Surrogate-model predictions

Task: estimate the estimated DFT-r2SCAN result for Ar interstitial migration in monoclinic indium gallium zinc oxide (InGaZnO4) (P2/m, No. 10) (ordered crystalline, neutral).
Answer: migration barrier 0.86 eV

Task: estimate the estimated DFT-r2SCAN result for Sb interstitial migration in cubic yttrium aluminum garnet (Y3Al5O12) (Ia-3d, No. 230) (garnet, +1 charge state).
Answer: migration barrier 0.78 eV

Q: What does estimated DFT-r2SCAN give for Si-vacancy-assisted migration of Si-site I in hexagonal carborundum (SiC) (P6_3mc, No. 186) (4H, +1 charge state)?
A: The migration barrier is 5.55 eV.

Q: What does ML-predicted DFT-HSE06 give for Be interstitial migration in rhombohedral lithium metatantalate (LiTaO3) (R3c, No. 161) (rhombohedral, +2 charge state)?
A: The migration barrier is 1.04 eV.